Approximate values: calculated results with some random noise added.

As for Si₀.₅Ge₀.₅ contacted by amorphous Ti₀.₅₀(Si,Ge)0.50 (sample 2) with As in place of Ge at site 1 of plane 2 (neighboring atoms: 2 Ge, 2 Si), the change in electron Schottky barrier height with approximate r2SCAN (VASP, relaxed) comes out at -0.09 eV.
The per-defect segregation energy that approximate r²SCAN assigns to a Σ5(210) grain boundary in Ir with Si in hole 1 and B in hole 2, in a 2-fold cell is -1.19 eV.
The approximate r2SCAN+rVV10 with HSE06 band edges functional places the conduction band offset ΔE_c (positive if lower in HfS₂) for a HfSSe/HfS₂ heterobilayer at about -0.20 eV.
Note on tellurium occupying germanium or silicon sites at the interface of silicon grown on (001)-oriented Si₀.₇₅Ge₀.₂₅ (sheet concentration of 1.66×10¹⁴ atoms/cm²) (remark: the alloy is an ordered stand-in): dopant segregation energy (interface minus Si bulk) with approximate r²SCAN is -0.04 eV.
